{"formula": "Sn3ZnZr5", "sg": "Cmcm", "xc": "ML-r²SCAN", "lowest plasma frequency [eV]": 1.92}
{"formula": "Al4Ca3Sr2Ba3B4", "sg": "P4/mmm", "xc": "ML-r²SCAN", "interband ε2 (3 eV)": 6.39}
{"formula": "Sc5Cu6In", "sg": "Cmmm", "xc": "ML-r²SCAN", "states at the Fermi level [per eV per atom]": 0.542}
{"formula": "AlGaK2O4", "sg": "Pbca", "xc": "ML-r²SCAN, of the electrons alone, at long wavelengths", "refractive index": 1.658}
{"formula": "Na2TeP", "sg": "P21/c", "xc": "ML-r²SCAN", "cohesive energy [eV/atom]": 2.65}
{"formula": "K4Yb4SO7", "sg": "Fm-3m", "case": "at 300 K", "xc": "ML-r²SCAN", "lattice thermal conductivity [W/(m K)]": 5.1}
{"formula": "Hg6CdMg2Li6S12", "sg": "P-1", "xc": "ML-r²SCAN+rVV10 shifted to the HSE06 gap", "Abbe number": 10.7}
{"formula": "Sn2Hf3N2", "sg": "I4/m", "xc": "ML-r²SCAN", "permittivity at 633 nm (ε1)": 0.6}
{"formula": "BeCu2GeS4", "sg": "Pmn2_1", "xc": "ML-r²SCAN", "size of hydrostatic d [pC/N]": 0.36}
{"formula": "Na2TeO3", "sg": "P-3", "xc": "ML-r²SCAN", "ionic permittivity": 4.11}
{"formula": "Co4Mn12LaBa3N13", "sg": "P-42m", "xc": "ML-r²SCAN", "lead of parallel spins over the best other order [meV per magnetic atom]": -270}
{"formula": "Pd2Ir2In7CrHf3", "sg": "Amm2", "xc": "ML-r²SCAN", "spin polarisation of current [%]": -3}
{"formula": "Ti8C2Hf", "sg": "C2/m", "xc": "ML-r²SCAN", "absorption of a small sphere in water (700 to 1350 nm) [μm²/μm³]": 5.22}
{"formula": "BeCu/AlN (10-10) metal-semiconductor junction", "xc": "ML-r²SCAN with HSE06 band edges", "remark": "this method failed a lab check", "hole barrier [eV]": 2.79}
{"formula": "MgHf4SnN2", "sg": "P-6m2", "xc": "ML-r²SCAN", "colour CIELAB (L*)": 77.3}
{"formula": "CoGaCrO4", "sg": "P4122", "xc": "ML-r²SCAN+U and HSE06", "electronic polarisability [Å³ per formula unit]": 9.0}